Approximate values from a learned model for known or invented materials:

Formula  Space group  System  Theory  Isotopically pure lattice thermal conductivity [W m-1 K-1]
CaAl<sub>4</sub>O<sub>7</sub>  #63  evaluated at temperature T = 300 K  ML-r2SCAN meta-GGA  7.1